Predictions of a model fitted to DFT for materials that may not exist (not first-principles results):

Calculations on BaCaMgSb2 in Fm-3 with ML-r2SCAN and r2SCAN+rVV10 yield an ionic part of the relative permittivity of 6.4. With ML-r²SCAN, we obtain for Ta3TeI7 in P63mc a density of 7.08 g/cm³. Calculations on the (101) surface of Mg5Sb6As4O30 in C2 (from the bulk band edges) with ML-HSE yield a conduction band minimum below the vacuum level of 4.84 eV. Calculations on Mo2NiPt in Pmm2 with ML-r²SCAN yield a volume of 14.0 A^3/atom. Calculations on Pt4RhCa in Cmmm with ML-r²SCAN yield a color coordinate L* of 85.5. Calculations on Bi2MnTiO6 in R3 with ML-r²SCAN yield a c_V(298 K) of 0.332 J/g·K. Calculations on Au3PdAgLa in P21/c with ML-r²SCAN yield a color coordinate L* of 77.3. Calculations on CoP in P63/mmc with ML-r²SCAN yield a hydrostatic bulk modulus of 207 GPa. With ML-r²SCAN, we obtain for SnBaLi2S4 in I-42m a vibrational contribution to the free energy at 100 K of 35.2 meV/atom. Calculations on amorphous silicon boron oxynitride (Si0.87B0.13O0.869N0.711) with ML-r2SCAN with HSE06's shift (remark: a learned potential made the glass; this method failed a lab check) yield a refractive index at a wavelength of 633 nm of 1.716. With ML-r²SCAN, we obtain for NaCa5OsN4 in Cmcm an absorption cross section per unit volume of a small sphere in water from 700 to 1350 nm of 3.93 μm²/μm³. Calculations on LuLiK2N2 in Pma2 with ML-r2SCAN+rVV10 yield a m_h* along c of 4.1 m_e. Calculations on SnAsP in P21 with ML-r2SCAN+rVV10 yield a vibrational contribution to the free energy at 200 K of 7.9 meV/atom. With ML-r²SCAN, we obtain for mazorite (Ba3P2O8) a valence-band hole effective mass within the ab plane of 4.2 m_e. Calculations on Sn4ZnN3 in P63/mmc with ML-r²SCAN yield a largest principal value of ω_p of 4.72 eV. With ML-r2SCAN+rVV10 and r2SCAN, we obtain for SrRb4I6 in P4/mnc a highest LO frequency of the IR-active modes of 143 cm⁻¹.